Estimates, from a fitted model

For each compound: ML-estimated bulk modulus [GPa]; ML-estimated atomic volume [Å^3]; ML-estimated modulus of rigidity [GPa]; ML-estimated Debye temperature [K]
Nd3ZnH3S7 = 56 19.14 27.9 287
cubic perovskite CaKF3 = 50 16.84 28.3 419
Gd5Ni4 = 60 21.7 20.7 190
CaCoSn (space group Pnma) = 59 21.6 34.0 275
Li16Ce2GdCoO15 = 89 10.28 54 562
RbK2Ni2F7 = 62 14.49 33.6 402
Fe2.608Co0.0191Ni0.3629O4 = 193 10.28 67 546
SiW2O6 = 202 10.66 96 489
KMgI2Cl = 19.2 32.6 9.8 166
CoFeCrC = 232 9.77 98 500
La1.25Nd0.75C2.949 = 95 16.66 47.0 348
NbGe1.51Cu0.49 = 156 15.82 90 438
Nb2.96Mo0.04Sn0.9 (space group Pm-3n) = 161 18.43 40.5 233
Co2Cu3O6 = 169 9.94 55 415
Cr6Se = 133 12.74 78 442
P12O = 22.2 21.5 16.2 301